Surrogate-model predictions

wurtzite GaN, Mg_Ga-C_i complex
functional: ML-HSE06
complex binding energy with E_F at the valence band's top: 1.41 eV

silicon, Be atom at an interstitial site paired with a Li interstitial
functional: ML-estimated HSE06
E_B (neutral): 0.45 eV

wurtzite AlN, nearest-neighbour configuration of Ag at a site normally held by Al and O occupying one N site
functional: surrogate HSE06
remark: shallow levels aren't counted
thermodynamic 0/-1 level above the valence band: 1.62 eV

α-quartz SiO2 (space group P3221), complex of iron on the silicon site and a Na_i interstitial
functional: ML-predicted HSE06
defect-pair binding energy for Fe_Si(-1) + Na_i(-1) → Fe_Si–Na_i(-2): 0.2 eV